Every entry in this file is a machine-learned estimate of what the listed functional would return, not a calculated or measured result. Some random noise has been added.

The value we adopt for the surrogate r2SCAN relaxed work of separation of NiAl(110) in contact with WB(112) (α-MoB structure) across an interface containing 4.3 atoms/nm² of S (remark: not checked against measurements) is 0.53 J/m².
In the case of the Cd(0001)/FeSi-type CoSi(110) interface with Ti at a dose of 1.1e15 cm^-2 (remark: this method has passed no lab check, and failed one on pairs that react), the work of separation (relaxed separated slabs minus the joined interface, per unit area, with the impurity on its preferred side) from surrogate r2SCAN+rVV10 is 2.2 J/m2.
Note that the surrogate r2SCAN film-substrate work of separation (including relaxation, with the impurity remaining on the surface where it is more stable) for the Ru(0001)/Hf-ended aluminium diboride-type HfB2(0001) interface with 1.3e15 atoms/cm² of C (remark: not checked against measurements) is 3.7 J/m².
The predicted impurity-modified work of separation for Si2N2O(010) (sinoite structure) coated with In(101), with an amount of H equivalent to 1.33 ML at the boundary (remark: this method failed its lab check), using surrogate r2SCAN+rVV10, is about 0.3 J/m2.
The surrogate r2SCAN value of the relaxed separation energy per unit area for the interface between Cd(0001) and B-ended AlB2(0001) (aluminium diboride structure) containing 9.2e14 atoms/cm² of Zr (remark: not checked against measurements) is 2.38 J/m².
Q: What is the surrogate r2SCAN+rVV10 film-substrate work of separation (including relaxation, with the impurity remaining on the surface where it is more stable) for an overlayer of Ir(111) on Sr-ended orthorhombic perovskite-type SrHfO3(010) with P at 10.0 atoms per nm² at the buried interface (remark: this method failed a lab check: a work of adhesion's change between two substrates)? A: 0.6 J/m².
